A fitted model's guesses for possibly hypothetical materials (not first-principles results)

With ML-r²SCAN+rVV10, we obtain for Pm-3m TmAu(110) on C2/m Ga2O3(100) an interface dipole barrier of -0.40 eV.
With ML-r²SCAN+rVV10, we obtain for P-3m1 CaMg2As2(0001) on I-42d CuAlSe2(110) an interface dipole barrier of -1.52 eV.
With ML-r²SCAN+rVV10, we obtain for the Ni₂In₃ (10-10)/NaI (100) interface an interface dipole barrier of 0.75 eV.
With ML-r²SCAN+rVV10, we obtain for the ScPd₃ (110)/InGaN₂ (010) [wurtzite (10-10)] interface an interface dipole barrier of -0.29 eV.